Neural-network predictions:

Pm-3m TbZn(110) on P42/mnm GeO2(100) by ML-r2SCAN+rVV10 with HSE06 band edges (remark: this method failed a lab check; 4f levels left out) -> electron barrier height -0.23 eV
Ni₃Se₂(101̄1) (R32) on top of ZnO(112̄0) (P6₃mc) by ML-r2SCAN+rVV10 with HSE06 band edges (remark: this method failed a lab check) -> electron barrier height 0.31 eV
SmRh(111) (Pm3̄m) on top of AlN(112̄0) (P6₃mc) by ML-r2SCAN+rVV10 with HSE06 band edges (remark: this method failed a lab check; 4f levels left out) -> electron barrier height 2.85 eV
ZrTe₂(0001) (P3̄m1) on top of La₂O₂S(0001) (P3̄m1) by ML-r2SCAN+rVV10 with HSE06 band edges (remark: this method failed a lab check) -> electron barrier height 3.30 eV
P6/mmm LaZn5(0001) on Fm-3m HgF2(100) by ML-r2SCAN+rVV10 with HSE06 band edges (remark: this method failed a lab check) -> electron barrier height -0.19 eV
RuAl(100) (Pm3̄m) on top of CdO(100) (Fm3̄m) by ML-r2SCAN+rVV10 with HSE06 band edges (remark: this method failed a lab check) -> electron barrier height -1.02 eV
Pa-3 PdSb2(111) on F-43m SiC(100) by ML-r2SCAN+rVV10 with HSE06 band edges (remark: this method failed a lab check) -> electron barrier height 0.59 eV
Al(110) (Fm3̄m) on top of LiAlGe(110) (F4̄3m) by ML-r2SCAN+rVV10 with HSE06 band edges (remark: this method failed a lab check) -> electron barrier height 0.22 eV
Al(111) (Fm3̄m) on top of Lu₂Si₂O₇(110) (C2/m) by ML-r2SCAN+rVV10 with HSE06 band edges (remark: this method failed a lab check) -> electron barrier height 1.57 eV
Ni₃B(001) (Pnma) on top of Sr₂TiO₄(001) (I4/mmm) by ML-r2SCAN+rVV10 with HSE06 band edges (remark: this method failed a lab check) -> electron barrier height 0.36 eV
TmAu(100) (Pm3̄m) on top of SnO₂(110) (P4₂/mnm) by ML-r2SCAN+rVV10 with HSE06 band edges (remark: this method failed a lab check; 4f levels left out) -> electron barrier height -0.71 eV
Ti(0001) (P6₃/mmc) on top of ZrO₂(111̄) (P2₁/c) by ML-r2SCAN+rVV10 with HSE06 band edges (remark: this method failed a lab check) -> electron barrier height 0.79 eV
W(111) (Im3̄m) on top of CuI(111)B (F4̄3m), fit 3 by ML-r2SCAN+rVV10 with HSE06 band edges (remark: this method failed a lab check) -> electron barrier height 1.68 eV
Ti(101̄1) (P6₃/mmc) on top of KErTe₂(101̄4) (R3̄m) by ML-r2SCAN+rVV10 with HSE06 band edges (remark: this method failed a lab check; 4f levels left out) -> electron barrier height 0.28 eV
Fd-3m YNi2(100) on R-3c InF3(01-12) by ML-r2SCAN+rVV10 with HSE06 band edges (remark: this method failed a lab check) -> electron barrier height -0.10 eV
MoP(0001) (P6̄m2) on top of Ag₃PS₄(100) (Pmn2₁), fit 2 by ML-r2SCAN+rVV10 with HSE06 band edges (remark: this method failed a lab check) -> electron barrier height 1.21 eV
YSi₂(101̄0) (P6/mmm) on top of TlBiTe₂(101̄4) (R3̄m) by ML-r2SCAN+rVV10 with HSE06 band edges (remark: this method failed a lab check) -> electron barrier height -0.29 eV
TiAl(110) (P4/mmm) on top of AlN(101̄0) (P6₃mc) by ML-r2SCAN+rVV10 with HSE06 band edges (remark: this method failed a lab check) -> electron barrier height 2.63 eV
ScGe₂(010) (Cmcm) on top of KSnAs(101̄0) (P6₃mc) by ML-r2SCAN+rVV10 with HSE06 band edges (remark: this method failed a lab check) -> electron barrier height 0.93 eV
P63/mmc Mo2GaC(0001) on R-3c CaCO3(10-14) by ML-r2SCAN+rVV10 with HSE06 band edges (remark: this method failed a lab check) -> electron barrier height 2.81 eV
P4/nmm ZrS(001) on Fm-3m SnF3(100) by ML-r2SCAN+rVV10 with HSE06 band edges (remark: this method failed a lab check) -> electron barrier height 0.48 eV
VRh₃(110) (Pm3̄m) on top of Bi₂In₄S₉(001) (P2₁/m) by ML-r2SCAN+rVV10 with HSE06 band edges (remark: this method failed a lab check) -> electron barrier height 0.57 eV
Co₂FeAl(100) (Fm3̄m) on top of Sr₂PdO₃(001) (Immm) by ML-r2SCAN+rVV10 with HSE06 band edges (remark: this method failed a lab check) -> electron barrier height 0.53 eV
Zr(0001) (P6₃/mmc) on top of Ca₂SnO₄(010) (Pbam) by ML-r2SCAN+rVV10 with HSE06 band edges (remark: this method failed a lab check) -> electron barrier height 0.43 eV